# Values estimated by a neural network for materials that may not exist (not calculations)

| Crystal | Symmetry | Functional | Result |
|---|---|---|---|
| TaVCo2Ge2 | Pm | ML-r²SCAN shifted to the HSE06 gap | long-wavelength limit of the optical refractive index n_∞ 4.33 |
| V5P10H8C15F12 | #139 | ML-r2SCAN | electronic density of states at the Fermi level N(E_F) 0.185 per eV per atom |
| Zr12ZnAl3 | #123 | ML-r2SCAN | ρλ product along the best axis 15.6 ×10⁻¹⁶ Ω m² |
| Ba2LaTlTe4 | #10 | ML-r²SCAN with spin–orbit coupling | valence-band spin-splitting coefficient α 0.0000 eV Å |
| LaCuIrSnP | #129 | ML-r2SCAN | imaginary permittivity ε″ at 633 nm 15.5 |
| Ru4ZnP2 | I4/mmm | ML-r2SCAN | Re(ε) at 633 nm 3.7 |
| Mn2CrSe6 | #162 | ML-r²SCAN+rVV10 | N(E_F) including spin-orbit coupling 0.314 per eV per atom |
| Tl2V5Sb2O4 | #12 | ML-r2SCAN | incompressibility K 49 GPa |